Estimates from a network trained on simulations for real and hypothetical materials (not simulated directly)

[ML-HSE06 hybrid DFT] monoclinic double perovskite Sr₂HoSbO₆(001) slab, from the bulk band edges (remark: 4f levels left out): ionization potential (IP) = 5.80 eV
[ML-HSE06 hybrid DFT] BiPdTeO6 (P-31c), (10-10) surface, from the bulk band edges: ionization potential (IP) = 6.44 eV
[ML-r2SCAN+rVV10] Sn₂H₄KO₅P(010) slab (P2₁/c), from the bulk band edges: ionization potential (IP) = 5.19 eV
[ML-r2SCAN meta-GGA] BaWO₄-II(100) slab, from the bulk band edges: ionization potential (IP) = 5.97 eV
[ML-HSE06 hybrid DFT] Ca₃Hf₂O₇(011) slab (P2₁/c), from the bulk band edges: ionization potential (IP) = 6.09 eV
[ML-r2SCAN meta-GGA] Y₃BiO₇(102) slab (P1̄), from the bulk band edges: ionization potential (IP) = 6.58 eV
[ML-HSE06 hybrid DFT] Tl₂WO₄(001) slab (Fddd), from the bulk band edges: ionization potential (IP) = 6.73 eV
[ML-r2SCAN+U] Fe2B2O5 (P-1), (10-2) surface, from the bulk band edges: ionization potential (IP) = 4.99 eV